These calculated values have been blurred a little, so none is exact.

[approximate DFT (r2SCAN)] The shift of the band offsets (GaAs less Ge) for interfacial O_i in GaAs/Ge(001) (areal density 0.78 × 10¹⁴ cm⁻²) (remark: a nearly equal site gives another shift) is 0.0 eV.
What does approximate DFT (r2SCAN) give for the segregation energy at the deepest site of C in Pt at 700 K? about -1.09 eV.
Estimated segregation energy (from the interior of In0.5Al0.5As) for the hydrogen interstitial at the interface between In0.5Al0.5As and the In0.5Ga0.5As(001) substrate (areal density 1.44 × 10¹⁴ cm⁻²) (approximate DFT (r2SCAN)): about -0.22 eV.
When Hg0.375Cd0.625Se0.5625Te0.4375/Zn0.4375Cd0.0625Mg0.5Te on CdTe(001) is treated with approximate HSE06 + SOC, the electron barrier from the first layer into the second is about 1.3 eV.
For a system consisting of a substitutional Sb impurity (Ge or Si site) at the Si0.75Ge0.25-on-Si(110) interface (areal density 1.19 × 10¹⁴ cm⁻²) (remark: the alloy is an ordered stand-in), the approximate DFT (r2SCAN) segregation energy (from the interior of Si) is about 0.0 eV.
In this work, the activation energy of diffusion for the Pd–vacancy pair moving on the Au sublattice in Au (gold) at the approximate DFT (r2SCAN) level is about 1.11 eV.
[approximate HSE06 + SOC] The segregation energy from the bulk for the P-doped a-Co0.50Si0.50/Si contact (sample 2, dopant on Si site 1 in the film, coordination 1 Co + 4 Si) is -0.84 eV.
We consider Al in place of Ge or Si at the interface of Si on Si0.75Ge0.25(001) (1.66×10¹⁴ per cm²) (remark: the alloy is an ordered stand-in), for which the approximate DFT (r2SCAN) segregation energy (from the interior of Si) is about -0.24 eV.
In this work, the work of separation for TiSi2(111) [Fddd]/cubic Ca3SnO(100) (remark: this method failed a lab check: work of separation) at the approximate r2SCAN+rVV10 level is about 0.97 J/m².
In this work, the electron barrier for Cu3Se2 on Si(110) (remark: this method failed its lab check) at the approximate r2SCAN with HSE06 band edges level is 0.0 eV.
Modelling a pair made of Zr substituting for Hf and the Li interstitial in monoclinic hafnium(IV) oxide (P2_1/c, no. 14) (remark: some electrons of Zr_Hf–Li_i(0) may be the host's own; some electrons of Zr_Hf–Li_i(-1) may be the host's own) with approximate hybrid DFT (HSE06), one finds that the transition level below conduction band (0/-1) is 0.10 eV.
